Estimated by a model fitted to DFT

formula	symmetry	case	method	remark	result
β-gallium oxide	No. 12	substitutional yttrium on the gallium site next to substitutional molybdenum on the gallium site ($\mathrm{Y_{Ga}}$–$\mathrm{Mo_{Ga}}$)	estimated DFT-HSE06	shallow levels aren't counted	(+/0) thermodynamic transition level above the valence band edge 3.14 eV
diamond-cubic germanium	-	manganese diffusing interstitially, +2 charge state	surrogate DFT-r2SCAN	-	migration barrier 0.58 eV
bixbyite In2O3	Ia-3	C on O's site next to Cl on O's site	surrogate DFT-HSE06	-	E$_{b}$ (energy released on pairing) for $\mathrm{C_{O}}^{4+}$ + $\mathrm{Cl_{O}}^{+}$ ⇌ ($\mathrm{C_{O}}$-$\mathrm{Cl_{O}}$)$^{5+}$ -1.08 eV
4H-silicon carbide	-	substitutional tellurium on the silicon site next to substitutional nitrogen on the carbon site ($\mathrm{Te_{Si}}$–$\mathrm{N_{C}}$)	estimated DFT-HSE06	shallow levels aren't counted	(0/-) thermodynamic transition level above the valence band edge 3 eV
fluorite-type calcium fluoride	-	palladium diffusing interstitially, +2 charge state	estimated DFT-r2SCAN	-	migration barrier 2.09 eV
diamond cubic silicon	-	sodium at an interstitial site next to bismuth on a lattice site ($\mathrm{Na_{i}}$–$\mathrm{Bi_{Si}}$)	ML-estimated DFT-HSE06	-	E$_{b}$ (energy released on pairing) for neutral defects 0.18 eV
wurtzite aluminum nitride	-	cobalt at an interstitial site next to a nitrogen antisite on the aluminum site ($\mathrm{Co_{i}}$–$\mathrm{N_{Al}}$)	estimated DFT-HSE06	-	E$_{b}$ (energy released on pairing) for $\mathrm{N_{Al}}^{+}$ + $\mathrm{Co_{i}}^{+}$ ⇌ ($\mathrm{N_{Al}}$-$\mathrm{Co_{i}}$)$^{2+}$ 1.38 eV
zinc blende indium phosphide	No. 216	substitutional silicon on the indium site next to substitutional antimony on the indium site ($\mathrm{Si_{In}}$–$\mathrm{Sb_{In}}$)	surrogate DFT-HSE06	shallow levels aren't counted	(3+/2+) thermodynamic transition level above the valence band edge 0.54 eV
monoclinic HfO2	P21/c	C on Hf's site next to In on Hf's site	ML-DFT-HSE06	-	E$_{b}$ (energy released on pairing) for Fermi level at the conduction band minimum -0.42 eV
rutile GeO2	P42/mnm	Mg on Ge's site next to interstitial Cr	ML-estimated DFT-HSE06	-	E$_{b}$ (energy released on pairing) for Fermi level in the middle of the gap 2.85 eV
cubic Y2O3	Ia-3	As on O's site next to interstitial Co	surrogate DFT-HSE06	-	E$_{b}$ (energy released on pairing) for $\mathrm{As_{O}}^{2+}$ + $\mathrm{Co_{i}}^{2+}$ ⇌ ($\mathrm{As_{O}}$-$\mathrm{Co_{i}}$)$^{4+}$ -0.33 eV
alpha-quartz SiO2	P3221	F on O's site next to interstitial O	surrogate DFT-HSE06	shallow levels aren't counted	(+/0) thermodynamic transition level below the conduction band edge 6.29 eV
IGZO (InGaZnO$_{4}$)	No. 10	substitutional tin on the gallium site next to substitutional sulfur on the oxygen site ($\mathrm{Sn_{Ga}}$–$\mathrm{S_{O}}$), alloy in an ordered configuration	ML-DFT-HSE06	shallow levels aren't counted	(3+/+) thermodynamic transition level above the valence band edge 0.6 eV
disilicon dinitride oxide (Si$_{2}$N$_{2}$O)	No. 36	potassium at an interstitial site next to substitutional antimony on the silicon site ($\mathrm{K_{i}}$–$\mathrm{Sb_{Si}}$)	estimated DFT-HSE06	shallow levels aren't counted	(0/2-) thermodynamic transition level below the conduction band edge 1.33 eV
α-Al2O3	R-3c	Ti on Al's site next to interstitial C	ML-estimated DFT-HSE06	-	E$_{b}$ (energy released on pairing) for $\mathrm{Ti_{Al}}^{-}$ + $\mathrm{C_{i}}^{2-}$ ⇌ ($\mathrm{Ti_{Al}}$-$\mathrm{C_{i}}$)$^{3-}$ 0.21 eV
ZrO2	P42/nmc	Ar migration by the interstitial mechanism, tetragonal, charge 0	ML-estimated DFT-r2SCAN	-	migration barrier 1.23 eV